formula	theory	remark	electron barrier [eV]
P4/mmm TaRu(110) on Fm-3m BaS(100)	ML-r2SCAN+rVV10 with HSE06 band edges	this method failed a lab check	0.18
I4/m Nb5Se4(110) on P63/mmc CaIn2P2(10-10)	ML-r2SCAN+rVV10 with HSE06 band edges	this method failed a lab check	1.39
ZnO(0001)A with a PtCoO2(01-12) overlayer	ML-r2SCAN+rVV10 with HSE06 band edges	this method failed a lab check	0.74
AlSb(110) with a hexagonal C(0001) overlayer	ML-r2SCAN+rVV10 with HSE06 band edges	this method failed a lab check	0.94
PbZrO3(001) with an Ir3Si(001) overlayer	ML-r2SCAN+rVV10 with HSE06 band edges	this method failed a lab check	1.36
LiNbO2(0001) with a CrB(010) overlayer	ML-r2SCAN+rVV10 with HSE06 band edges	this method failed a lab check	1.92
Cmcm Nb2B3(010) on P21/m TiS3(001)	ML-r2SCAN+rVV10 with HSE06 band edges	this method failed a lab check	0.06
Zr2N2S(0001) with a MoC(11-20) overlayer	ML-r2SCAN+rVV10 with HSE06 band edges	this method failed a lab check	-0.03
CaMg2As2(10-11) with a Nb4AlC3(0001) overlayer	ML-r2SCAN+rVV10 with HSE06 band edges	this method failed a lab check	0.27
CaPtF6(01-12) with a hexagonal Co(0001) overlayer	ML-r2SCAN+rVV10 with HSE06 band edges	this method failed a lab check	1.22
MgAl2C2(0001) with a Ti5Si4(001) overlayer	ML-r2SCAN+rVV10 with HSE06 band edges	this method failed a lab check	1.54
Ca2V2O7(101) with a Ni3Se2(10-11) overlayer	ML-r2SCAN+rVV10 with HSE06 band edges	this method failed a lab check	0.97